Surrogate-model predictions for possibly hypothetical materials

ML-r²SCAN with spin–orbit coupling predicts that RaTe2 (space group I4/mcm) has a r2SCAN gap with the coupling of 0.76 eV. ML-r²SCAN with spin–orbit coupling predicts that C13H13N3O2Se (space group P-1) has a r2SCAN gap with the coupling of 2.47 eV. ML-r²SCAN with spin–orbit coupling gives Sr3CaTe4 (space group Cmmm) a r2SCAN gap with the coupling of 1.81 eV. ML-r²SCAN with spin–orbit coupling gives Ba26ScO26N (space group I4mm) a r2SCAN gap with the coupling of 1.19 eV. ML-r²SCAN with spin–orbit coupling predicts that MgZrRhAl (space group F-43m) has a r2SCAN gap with the coupling of 0.91 eV. ML-r²SCAN with spin–orbit coupling gives CsLa(NH2)4 (space group C2/c) a r2SCAN gap with the coupling of 3.01 eV. ML-r²SCAN with spin–orbit coupling gives Bi8H16F4O2 (space group P2_1/c) a r2SCAN gap with the coupling of 1.74 eV. ML-r²SCAN with spin–orbit coupling predicts that RbCd(NH2)3 (space group C2/c) has a r2SCAN gap with the coupling of 2.37 eV. ML-r²SCAN with spin–orbit coupling predicts that Ac3LaTe2H2N2 (space group Fdd2) has a r2SCAN gap with the coupling of 1.68 eV. ML-r²SCAN with spin–orbit coupling predicts that Na2AgYCl6 (space group R3) has a r2SCAN gap with the coupling of 4.14 eV. ML-r²SCAN with spin–orbit coupling predicts that Ag6SnAs2O10 (space group Pbcm) has a r2SCAN gap with the coupling of 0.31 eV. ML-r²SCAN with spin–orbit coupling predicts that Mg3CdGa4Si4As12 (space group Cc) has a r2SCAN gap with the coupling of 1.29 eV. ML-r²SCAN with spin–orbit coupling gives Sc2H2BrI3 (space group P3m1) a r2SCAN gap with the coupling of 1.96 eV. ML-r²SCAN with spin–orbit coupling predicts that Sn26H32N2O13 (space group C2) has a r2SCAN gap with the coupling of 2.03 eV. ML-r²SCAN with spin–orbit coupling gives AuAlS2 (space group R-3m) a r2SCAN gap with the coupling of 1.82 eV. ML-r²SCAN with spin–orbit coupling predicts that Tl3B3Se10 (space group P-1) has a r2SCAN gap with the coupling of 1.52 eV.